Compound  Theory  Remark  Estimated Eg (Tauc) [eV]
melt-quenched amorphous La2O3–HfO2–Al2O3–SiO2 (45 mol% La2O3, 24.8 mol% HfO2, 10.1 mol% Al2O3, 20.2 mol% SiO2)  ML-r²SCAN with HSE06's shift  a learned potential made the glass; this method failed a lab check  5.57
melt-quenched amorphous Ge8As24Sb8Se60 (at.%)  ML-r²SCAN with HSE06's shift  a learned potential made the glass; this method failed a lab check  1.59
amorphous Si–Y–O–N (38.9 at.% Si, 2.9 at.% Y, 9.9 at.% O and 48.3 at.% N)  ML-r²SCAN with HSE06's shift  a learned potential made the glass; this method failed a lab check  4.48
melt-quenched amorphous ZrO2–Nb2O5–Y2O3 (76.5 mol% ZrO2, 13 mol% Nb2O5, 10.5 mol% Y2O3)  ML-r²SCAN with HSE06's shift  a learned potential made the glass; this method failed a lab check  4.50
melt-quenched amorphous ZrO2–La2O3–Ta2O5 (74.2 mol% ZrO2, 14.5 mol% La2O3, 11.3 mol% Ta2O5)  ML-r²SCAN with HSE06's shift  a learned potential made the glass; this method failed a lab check  5.04
amorphous Ga28Ge39Te26Se7  ML-r²SCAN with HSE06's shift  a learned potential made the glass; this method failed a lab check  0.70
melt-quenched amorphous La2O3–HfO2–Ta2O5 (52.9 mol% La2O3, 34.7 mol% HfO2, 12.4 mol% Ta2O5)  ML-r²SCAN with HSE06's shift  a learned potential made the glass; this method failed a lab check  5.15
amorphous As36Sb17Ge47  ML-r²SCAN with HSE06's shift  a learned potential made the glass; this method failed a lab check  0.35
melt-quenched amorphous SiO2–Al2O3–HfO2 (86.5 mol% SiO2, 8.1 mol% Al2O3, 5.4 mol% HfO2)  ML-r²SCAN with HSE06's shift  a learned potential made the glass; this method failed a lab check  6.63
amorphous As34Ti18Te48  ML-r²SCAN with HSE06's shift  a learned potential made the glass; this method failed a lab check  0.92
melt-quenched amorphous Si0.76Zr0.17Y0.07O0.86N0.73  ML-r²SCAN with HSE06's shift  a learned potential made the glass; this method failed a lab check  3.85
melt-quenched amorphous Sb27Te46Se27 (at.%)  ML-r²SCAN with HSE06's shift  a learned potential made the glass; this method failed a lab check  0.71
amorphous As31Ge25Sr13Se31  ML-r²SCAN with HSE06's shift  a learned potential made the glass; this method failed a lab check  1.22
melt-quenched amorphous HfO2–Al2O3–Ta2O5 (65.8 mol% HfO2, 20.1 mol% Al2O3, 14.1 mol% Ta2O5)  ML-r²SCAN with HSE06's shift  a learned potential made the glass; this method failed a lab check  5.02
melt-quenched amorphous Ge89As11 (at.%)  ML-r²SCAN with HSE06's shift  a learned potential made the glass; this method failed a lab check  0.47
melt-quenched amorphous Hf0.89Si0.09P0.02O1.27N0.49  ML-r²SCAN with HSE06's shift  a learned potential made the glass; this method failed a lab check  3.84
amorphous As52Ge17Se31  ML-r²SCAN with HSE06's shift  a learned potential made the glass; this method failed a lab check  1.07
melt-quenched amorphous La0.59B0.41O1.19N0.21  ML-r²SCAN with HSE06's shift  a learned potential made the glass; this method failed a lab check  4.39
melt-quenched amorphous Si19Te47S34 (at.%)  ML-r²SCAN with HSE06's shift  a learned potential made the glass; this method failed a lab check  0.82
melt-quenched amorphous Nb2O5–BaO–TiO2 (70.9 mol% Nb2O5, 18.8 mol% BaO, 10.3 mol% TiO2)  ML-r²SCAN with HSE06's shift  a learned potential made the glass; this method failed a lab check  4.20
melt-quenched amorphous Ta2O5–HfO2–TiO2–Bi2O3 (43.1 mol% Ta2O5, 24.6 mol% HfO2, 21.5 mol% TiO2, 10.8 mol% Bi2O3)  ML-r²SCAN with HSE06's shift  a learned potential made the glass; this method failed a lab check  4.31
melt-quenched amorphous Al0.78Zr0.13Hf0.06Y0.03O1.12N0.32  ML-r²SCAN with HSE06's shift  a learned potential made the glass; this method failed a lab check  4.37
amorphous Zr82La18 oxynitride with 50% N  ML-r²SCAN with HSE06's shift  a learned potential made the glass; this method failed a lab check  2.99
melt-quenched amorphous Ta2O5–TiO2–GeO2–SiO2 (34.2 mol% Ta2O5, 25.5 mol% TiO2, 20.1 mol% GeO2, 20.1 mol% SiO2)  ML-r²SCAN with HSE06's shift  a learned potential made the glass; this method failed a lab check  4.54